RuIn3(100)/CaS(100) stack
functional: ML-r²SCAN+rVV10
interface dipole (ID): 1.29 eV